Properties predicted by machine learning for possibly hypothetical materials (not simulated directly):

| compound | space group | functional | elastic shear modulus [GPa] |
|---|---|---|---|
| LuZr2As3 | #194 | ML-r2SCAN | 66 |
| FeCaGa2 | Pmc21 | ML-r2SCAN | 36.8 |
| AlTa3N4 | #194 | ML-r2SCAN | 239 |
| Ca4Al2Bi3 | #164 | ML-PBEsol | 18.1 |
| CaY2GaO | #123 | ML-r2SCAN | 58 |
| Y3Ho2Al3Ga3Ni3 | #189 | ML-r2SCAN | 50 |
| CdZn2Be2S5 | #11 | ML-r2SCAN+rVV10 | 36.2 |
| Rb3Al2Zn2Sb3O11 | #19 | ML-r2SCAN | 22.1 |
| Lu2ScGa3O9 | #4 | ML-r2SCAN | 72 |
| Sc3Ni8Zn | #8 | ML-r2SCAN | 65 |
| Ca4Ta2O9 | #176 | ML-r2SCAN | 50 |
| K8Li2Y4O3 | #38 | ML-r2SCAN | 5.0 |
| Nb2GeB6SeO19 | #2 | ML-r2SCAN+rVV10 | 50 |
| Fr6NaLi2Pu3Cl18 | #189 | ML-r2SCAN+U+rVV10 | 10.7 |
| Co2Pt3O8 | #166 | ML-r2SCAN+U | 48.4 |
| AgCd2ErSe2S2 | #8 | ML-r2SCAN+rVV10 | 16.4 |
| RbFeN2 | #227 | ML-r2SCAN | 43.6 |
| Tb2TiGe3PbSe10 | #1 | ML-r2SCAN | 16.5 |
| Sc2NiPt9 | #123 | ML-r2SCAN | 92 |
| Zn17W18MoN36 | #164 | ML-r2SCAN | 132 |
| Sc2MgZn | #123 | ML-r2SCAN | 36.8 |
| CdTi4(TaO4)6 | #148 | ML-r2SCAN | 70 |
| Ag2ScInSe4 | I-4 | ML-r2SCAN+rVV10 | 8.5 |
| Ti3InO | #221 | ML-r2SCAN+rVV10 | 62 |
| Y8MgCd3Se16 | P-4m2 | ML-r2SCAN+rVV10 | 20.8 |
| Mg4Al4V3Si3 | R-3m | ML-r2SCAN | 63 |
| Cs4Cr2FeRhS8 | #2 | ML-r2SCAN+rVV10 | 12.5 |
| Sc5TiIn2 | #38 | ML-r2SCAN | 43.4 |
| NaMo6Sb2 | #139 | ML-r2SCAN | 50 |
| BaNiAs2 | #38 | ML-r2SCAN+rVV10 | 33.8 |
| SrRhZn2Ge | #107 | ML-r2SCAN | 29.2 |
| CuIn2S4 | #227 | ML-r2SCAN | 24.4 |